Values estimated by a neural network for known or invented materials (not calculations).

We ran ML-r²SCAN on triclinic LaSn6Sb5As6Pd in P1 (remark: without LO-TO splitting) and found that its highest zone-center phonon is 219 cm-1.